Surrogate-model predictions

According to ML-predicted r2SCAN+rVV10, NdRhO3(100) [Pnma] with a ZrSiSe(001) [P4/nmm] overlayer (remark: this method failed a lab check: work of separation) has a work of separation of 0.8 J/m².
According to ML-predicted r2SCAN+rVV10, BaF2(111) [Fm-3m] with an Os(0001) [P6_3/mmc] overlayer (remark: this method failed a lab check: work of separation) has a work of separation of 0.7 J/m².
According to ML-predicted r2SCAN+rVV10, Cu2CdSiSe4(010) [Pmn2_1] with a Re(10-10) [P6_3/mmc] overlayer (remark: this method failed a lab check: work of separation) has a work of separation of 1.7 J/m².
According to ML-predicted r2SCAN+rVV10, CdSe(100) [F-43m] with an AlP(100) [F-43m] overlayer has a work of separation of 1.1 J/m².